Estimated by a model fitted to DFT

{"compound": "wurtzite BeO", "system": "Li_i-N_i complex", "method": "ML-HSE06", "remark": "shallow levels aren't counted", "transition level above valence band (+2/+1) [eV]": 1.87}
{"compound": "monoclinic ZrO2", "space_group": "P21/c", "system": "Al_Zr-Ba_Zr pair", "method": "estimated HSE06", "remark": "shallow levels aren't counted", "position of the 0/-1 level above the VBM [eV]": 0.91}
{"compound": "α-quartz SiO2", "system": "nearest-neighbor pair of an arsenic atom occupying a silicon site and arsenic at an oxygen site", "method": "ML-estimated HSE06", "remark": "shallow levels aren't counted", "0/-2 charge-state transition energy above the VBM [eV]": 5.91}
{"compound": "4H-SiC", "system": "Be_C-Li_i pair", "method": "ML-predicted HSE06", "remark": "shallow levels aren't counted", "position of the +1/0 level above the VBM [eV]": 0.46}
{"compound": "crystalline InGaZnO4, with Ga and Zn ordered in rows", "system": "Fe on Zn's site next to Y on Zn's site", "method": "estimated HSE06", "remark": "shallow levels aren't counted", "thermodynamic +2/+1 level above the valence band [eV]": 1.79}
{"compound": "bulk 2H-WSe2", "system": "nearest-neighbour pair of the Cr interstitial and substitutional Cl on the Se site", "method": "estimated HSE06", "remark": "shallow levels aren't counted", "thermodynamic charge transition level (0/-1) from the valence band [eV]": 1.37}
{"compound": "θ-Al2O3", "system": "Cl on O's site next to P on O's site", "method": "ML-HSE06", "remark": "shallow levels aren't counted", "transition level above valence band (0/-2) [eV]": 6.55}
{"compound": "C", "space_group": "Fd-3m", "system": "Zn occupying one C site and one N atom in place of a host C atom side by side", "method": "surrogate HSE06", "remark": "shallow levels aren't counted", "thermodynamic charge transition level (0/-1) from the valence band [eV]": 1.77}